Wherever a method is named below, the value is a machine-learned estimate of what it would give, not a calculation or measurement. Some random noise has been added.

In this work, the E_bind (isolated defects minus complex) for neutral defects for the Sb–Se complex (Sb_S–Se_S) in 2H-MoS2 (P63/mmc) at the ML-HSE06 level is -0.22 eV.
With ML-HSE06, the pairing energy for neutral defects (positive means attraction) for the Pd-Ta pair (Pd_{Si}–Ta_{i}) in zinc-blende Si0.5Ge0.5 (F-43m, No. 216, ordered mixed crystal) is 1.89 eV.
Estimated energy of segregation (dopant at the optimal interface site minus dopant in the semiconductor) for N at an interstitial site in the interfacial region of Os/Si(110) (remark: an idealized interface) (ML-r²SCAN): -1.8 eV.
We report the ML-HSE06 binding energy (positive if they attract) (between neutral defects) for the Hf–Ni complex (Hf_{C}–Ni_{i}) in diamond (carbon) as 1.87 eV.
Result for F on O's site next to Hf on Zr's site in ZrSiO4 (I41/amd), ML-HSE06 level, pair binding energy for neutral pair from neutral constituents (positive means attraction): 0.89 eV.
The short answer is that the ML-HSE06 binding energy (positive = bound) for neutral defects for the Li–vacancy complex (LiSi–VSi) in Si2N2O (Cmc21) is 2.9 eV.
Question: For a film of Tl(0001) on Ti-terminated Ti2AlN(0001) (211 MAX structure) with N at a coverage of 0.89 ML at the interface (remark: this method has passed no lab check, and failed one on pairs that react), what is the relaxed adhesion energy (work per area to split the interface, minimized over which surface keeps the impurity) in ML-r2SCAN+rVV10? Answer: 1.2 J m-2.
According to ML-r2SCAN+rVV10, the work of adhesion (energy per area to part the interface into relaxed surfaces, leaving the impurity where the energy is lower) for W(110) on S-terminated Ti2SC(0001) (211 MAX structure) with Cl at 4.5 atoms per nm² trapped beneath the film (remark: this method has passed no lab check, and failed one on pairs that react) equals 0.5 J m-2.
Next is the (Sn_{Si}–Mg_{Si}) defect complex in zinc-blende SiGe (F4̄3m, ordered mixed crystal), where ML-HSE06 puts the binding energy of the complex for neutral defects (> 0 is attractive) at 0.0 eV.
With exchange and correlation described by ML-HSE06, the binding energy of the complex (isolated defects minus complex) for neutral defects for the Ru_Be–S_i center in wurtzite beryllium monoxide (No. 186) is 7.30 eV.
In the case of a pair made of a vacant Zr site and Co replacing Zr in monoclinic zirconia, the binding energy for neutral defects (energy released on pairing) from ML-HSE06 is 0.0 eV.
Here the complex binding energy (neutral pair from neutral constituents, positive = bound) for a defect pair of Cu in an interstitial position and Au in an interstitial position in diamond cubic Si is given by ML-HSE06 as about 0.64 eV.
The ML-r2SCAN+rVV10 number for the relaxed work of separation (impurity left on the energetically preferred surface) of Cu(001)/B-terminated TiB2(0001) (aluminium diboride structure) with 10.1 Cr atoms per square nanometre between film and substrate (remark: this method has passed no lab check, and failed one on pairs that react) is 4.39 J m-2.
For a complex of one vacancy and two C and one Te on adjoining lattice sites in Ge, ML-HSE06 gives the total binding energy (fully separated minus clustered, neutral charge states throughout) as about 2.9 eV.
ML-r²SCAN interface segregation energy (lowest-energy interface site minus semiconductor bulk site) for an interstitial Ta atom at the Si(110) face beneath a layer of Cd (remark: an idealized interface): about -1.4 eV.
